# Predictions of a model fitted to DFT

Calculations on a (110)-oriented Ir1 Pb1 Sn3 surface (Pm-3m) with ML-r2SCAN yield an E_surf of 0.59 J/m^2.